Formula; Symmetry; Functional; Result
Sc6Ti11C4N13; I41/amd; ML-PBEsol; formation energy -1.73 eV per atom
CaZr4Zn2Te6Rh; P1; ML-r2SCAN; predicted band gap 0.00 eV